formula  method  remark  work of separation W_sep [J/m2]
cubic Ir2P (111) on trigonal CaIr2P2 (10-10)  ML-r2SCAN+rVV10  this method failed a lab check  2.8
Im-3m Ta(100) on Ia-3 Ho2O3(100)  ML-r2SCAN+rVV10  this method failed a lab check  2.0
trigonal PtTe2 (0001) on cubic DyH2 (111)  ML-r2SCAN+rVV10  this method failed a lab check  1.1
tetragonal Nb5Te4 (100) on orthorhombic SrHfO3 (010)  ML-r2SCAN+rVV10  this method failed a lab check  0.4